{"formula": "Nb10V14InSi7H2(201) surface", "sg": "Cmmm", "xc": "ML-r2SCAN", "surface formation energy [J/m²]": 2.4}